Learned estimates of DFT results for real and hypothetical materials (not calculations)

## F-43m GaP(110) on P42/mnm TiO2(100)
ML-r2SCAN+rVV10 results
remark: this method failed a lab check
work of separation per unit area: 0.46 J m-2

## Sr₂Pt₂Mg in Immm, (011) facet
ML-r²SCAN results
electron work function: 2.72 eV